Estimated by a model fitted to DFT

According to ML-r2SCAN+rVV10, Pnma Co2Si(100) on Fd-3m SrPd2(100) has a work of separation of 2.8 J/m².
At the ML-r2SCAN+rVV10 level, the cubic BaTe (100)/tetragonal CaGeN2 (001) interface shows a work of separation of 0.7 J/m².
According to ML-r2SCAN+rVV10, the tetragonal NbIr (100)/cubic CoSi2 (111) interface has a work of separation of 4.3 J/m².
According to ML-r2SCAN+rVV10, the cubic VN (100)/cubic ZrB12 (110) interface has a work of separation of 2.4 J/m².
According to ML-r2SCAN+rVV10, the cubic VIr3 (110)/cubic ScRh3 (110) interface has a work of separation of 6.5 J/m².
At the ML-r2SCAN+rVV10 level, the Sr-terminated SrZrO3 (010)/Re (0001) interface (remark: this method failed a lab check: a work of adhesion's change between two substrates) shows a work of separation of 1 J/m².
At the ML-r2SCAN+rVV10 level, Im-3m Li(110) on Fd-3m PrMg2(110) shows a work of separation of 1.3 J/m².
According to ML-r2SCAN+rVV10, the monoclinic Hf2Te (100)/tetragonal Ti3Ge (110) interface has a work of separation of 2.4 J/m².
At the ML-r2SCAN+rVV10 level, the rhombohedral RbLaS2 (10-14)/cubic CdTe (110) interface shows a work of separation of 0.4 J/m².
According to ML-r2SCAN+rVV10, the hexagonal Zr2InN (0001)/cubic Rh (110) interface has a work of separation of 5.4 J/m².
According to ML-r2SCAN+rVV10, Pm-3m VRh3(100) on R32 Ni3S2(10-11) has a work of separation of 3.3 J/m².
According to ML-r2SCAN+rVV10, the cubic Cs (110)/hexagonal Cr2AlC (10-10) interface has a work of separation of 0.8 J/m².